Neural-network predictions for materials that may not exist.

ML-DFT-r2SCAN gives Fe13La3 in P3m1 (remark: without LO-TO splitting) a maximum zone-center phonon frequency (no LO-TO splitting) of 306 1/cm.
ML-r²SCAN+rVV10 gives cubic KTaO3(110)/cubic ThTe(110) (remark: this method failed a lab check) a work of separation of 1.87 J m-2.
ML-r²SCAN+rVV10 predicts that triclinic C10H20CuN2O4 in P1, no. 1 has a formation energy per atom of -0.33 eV/atom.
ML-r²SCAN+rVV10 gives Mg2BiI in C2/c a formation energy per atom of -0.57 eV/atom.
ML-DFT-r2SCAN gives Ba2Al6O11 in Pnnm a G-modulus of 68 GPa.
ML-r²SCAN+rVV10 with HSE06 band edges predicts that Fm-3m SrF2(110) on Fd-3m Si(100) has a valence band lineup (SrF2 measured from Si) of -5.87 eV.
ML-DFT-r2SCAN gives orthorhombic ZrGeHg in Cmcm, no. 63 a G-modulus of 37.1 GPa.
ML-r²SCAN+rVV10 with HSE06 band edges gives P21/c MoO2(10-1) on I4/mmm Sr4As2O(001) (remark: this method failed a lab check) a Schottky barrier height for electrons of 1.50 eV.